Y3Zn4In2Si4 (P21/m) by ML-r2SCAN meta-GGA -> interband contribution to ε2 at 1.25 eV 32.5